Surrogate-model predictions

## Fm-3m ThN(111) on Cmcm ZrSi(001)
estimated r2SCAN+rVV10 results
work of separation: 2.69 J m-2